Estimates, from a fitted model

Columns: ML-estimated melting point [K]; ML-estimated volume per atom [Å³/atom]
CuCa = 850 25
RuNiSc$_{2}$ = 1700 16.1
Cl4Os = 470 25
Sb$_{4}$Mo$_{5}$ = 1700 19.5
C6Nb = 2200 8.7
GaNaS$_{2}$ = 1200 22
Mg3V5 = 1400 16.5
Ta12Ge3S7 = 2000 17.5